Rough figures, taken from calculations and perturbed at random.

We report the approximate r2SCAN meta-GGA E_seg,min for Nb in the Cu matrix (T = 500 K) as -0.7 eV.
Modelling Si in the Cu matrix (T = 800 K) with approximate r2SCAN meta-GGA, one finds that the E_seg,min is -0.8 eV.
The approximate r2SCAN meta-GGA result for the E_seg,min of Ru in the Al matrix (T = 750 K) is -0.71 eV.
Modelling Mo solute in hcp Co at 450 K with approximate r2SCAN meta-GGA, one finds that the E_seg,min is about -0.4 eV.
Within approximate r2SCAN meta-GGA, the E_seg,min for Ge in the Al matrix (T = 850 K) comes to about -0.2 eV.
The approximate r2SCAN meta-GGA functional places the E_seg,min for I in the W matrix (T = 700 K) at -3.5 eV.
If you need the E_seg,min for Ir solute in hcp Co at 750 K, approximate r2SCAN meta-GGA gives 0.1 eV.
